A fitted model's guesses (not simulated directly):

compound	method	remark	density ρ [g cm⁻³]
amorphous In71Sn17Ta7Al5 oxide	ML-r2SCAN+rVV10	a learned potential made the glass	6.83
amorphous Pb₆Ge₇₂Se₂₂ (at.%)	ML-r2SCAN+rVV10	a learned potential made the glass	5.32
amorphous W66P30Hf4 oxide	ML-r2SCAN+rVV10	a learned potential made the glass	4.72
amorphous B₂O₃–P₂O₅–SrO (61.3 mol% B₂O₃, 27.4 mol% P₂O₅, 11.3 mol% SrO)	ML-r2SCAN+rVV10	a learned potential made the glass	2.36
amorphous Ge₂₅As₂₉Se₄₆ (at.%)	ML-r2SCAN+rVV10	a learned potential made the glass	4.49
amorphous TiO₂–WO₃–Al₂O₃ (70.2 mol% TiO₂, 25.1 mol% WO₃, 4.7 mol% Al₂O₃)	ML-r2SCAN+rVV10	a learned potential made the glass	4.62
amorphous In78Si17Ge5 oxide	ML-r2SCAN+rVV10	a learned potential made the glass	6.04
In₇₃Ge₂₇ glass (at.%)	ML-r2SCAN+rVV10	a learned potential made the glass	6.46
amorphous Al₂O₃–HfO₂–TiO₂ (65.3 mol% Al₂O₃, 26.4 mol% HfO₂, 8.3 mol% TiO₂)	ML-r2SCAN+rVV10	a learned potential made the glass	4.54
amorphous In₂O₃-Ga₂O₃-ZnO (molar ratio 55.7:33:11.3)	ML-r2SCAN+rVV10	a learned potential made the glass	6.31
amorphous Mg₀.₄₉Al₀.₄₃Sr₀.₀₈O₀.₈₈N₀.₂₂	ML-r2SCAN+rVV10	a learned potential made the glass	3.15
amorphous In₄₂Al₄₁Se₁₇ (at.%)	ML-r2SCAN+rVV10	a learned potential made the glass	5.06
amorphous Zr₀.₃₈Si₀.₂₄Y₀.₂Nb₀.₁₈O₁.₃N₀.₄₆	ML-r2SCAN+rVV10	a learned potential made the glass	4.84
Al₆₈Fe₁₆B₁₆ glass (at.%)	ML-r2SCAN	a learned potential made the glass	3.71
Co₇₀Nb₈B₂₂ glass (at.%)	ML-r2SCAN	a learned potential made the glass	8.36
Co₄₃Fe₃₀Nb₈B₁₉ glass (at.%)	ML-r2SCAN	a learned potential made the glass	8.02
amorphous HfO₂–Al₂O₃–Nb₂O₅ (58.2 mol% HfO₂, 24.1 mol% Al₂O₃, 17.7 mol% Nb₂O₅)	ML-r2SCAN+rVV10	a learned potential made the glass	6.35
amorphous Ge₇As₂₆Te₆₇ (at.%)	ML-r2SCAN+rVV10	a learned potential made the glass	5.42
W₇₅Ni₁₉Al₆ glass (at.%)	ML-r2SCAN	a learned potential made the glass	16.33
amorphous Zr oxynitride with 24% N	ML-r2SCAN+rVV10	a learned potential made the glass	5.57
amorphous In10Se45S39Te6	ML-r2SCAN+rVV10	a learned potential made the glass	3.88
Bi₅₅Fe₁₅Ge₁₂Si₁₈ glass (at.%)	ML-r2SCAN+rVV10	a learned potential made the glass	7.52
amorphous SnO₂–In₂O₃–SiO₂ (58.3 mol% SnO₂, 14.3 mol% In₂O₃, 27.4 mol% SiO₂)	ML-r2SCAN+rVV10	a learned potential made the glass	5.65
amorphous La77W16Zr7 oxide	ML-r2SCAN+rVV10	a learned potential made the glass	6.37